A fitted model's guesses:

Q: What does an ML model of the study of adsorption in HSE06+D4 (starting from r2SCAN's structures) give for a (100) slab of Pt₂InAsTe₂ (space group P2₁)?
A: The HSE06+D4 adsorption energy of sulfur is 0.02 eV.

Q: What does ML-r2SCAN+rVV10 with HSE06 band edges give for ML GeS/Y(0001) (remark: this method failed a lab check)?
A: The n-type Schottky barrier height is 1.15 eV.